Approximate values from a learned model for possibly hypothetical materials:

Task: estimate the ML-r2SCAN+rVV10 result for In3AlP4 (P-43m) (at 300 K).
Answer: phonon frequency below which 90% of the heat is carried 95 cm-1

Q: What does ML-r2SCAN+rVV10 and r2SCAN give for TaOCl3 (P-42_1m)?
A: The maximum longitudinal piezoelectric voltage coefficient g_33* is 6 mV m/N.

Task: estimate the ML-r2SCAN shifted to the HSE06 gap + SOC result for Sn5I2F8 (R3m).
Answer: optical birefringence at 589 nm 0.130

Q: What does ML-r2SCAN give for V12TeBe3 (Pmmm)?
A: The cell volume per atom is 12.7 Å^3/atom.

Task: estimate the ML-r2SCAN+rVV10 result for ordered Ca0.5Sr1.5Te3 (P2_1/m) (300 K).
Answer: median velocity of the phonons responsible for heat conduction 1.55 km s⁻¹

Task: estimate the ML-r2SCAN+U and HSE06 result for CsCrP2O7 (P2_1/c).
Answer: highest polar longitudinal optical phonon frequency 1268 cm-1

Task: estimate the ML-r2SCAN result for Cd5Sc4Al4 (I4/m).
Answer: single-crystal elastic constant C13 51 GPa

Q: What does ML-r2SCAN give for Y2VGe9 (P4/mmm)?
A: The single-crystal elastic constant C12 is 60 GPa.

Q: What does ML-r2SCAN give for ZnAlPS (Pmn2_1)?
A: The volumetric mass density is 3.23 g/cm^3.

Q: What does ML-r2SCAN give for SrMn4B (P6/mmm)?
A: The single-crystal elastic constant C12 is 26 GPa.

Task: estimate the ML-HSE06 result for C at the S position (C_S) in CdGa4As4S (R3m) (remark: further charges may be stable).
Answer: (0/-1) defect level below the bottom of the conduction band 1.07 eV

Task: estimate the ML-r2SCAN+rVV10 result for Y6CuSe5 (C2/m).
Answer: minimum unscreened plasma energy over polarizations 2.24 eV

Q: What does ML-r2SCAN give for La2Ag2SeS3 (Cm)?
A: The wavenumber of the most intense infrared band is 179 cm-1.

Q: What does ML-r2SCAN give for the (131) surface of Mg2CdSeS2 (Cmc2_1)?
A: The estimated surface electronic gap is 2.86 eV.

Q: What does ML-r2SCAN+rVV10 give for Co2Al9(001) on a PtSe2(0001) substrate?
A: The ΔΦ (Co2Al9 relative to PtSe2) is -0.67 eV.

Task: estimate the ML-r2SCAN result for CaNi2Zn2 (C2/m).
Answer: mean imaginary part of the interband dielectric function from 800 to 2500 nm 37.4